Values estimated by a neural network for real and hypothetical materials (not simulated directly)

With ML-r2SCAN, we obtain for FrIF2 (R-3m) an average electron effective mass of 0.8 m0.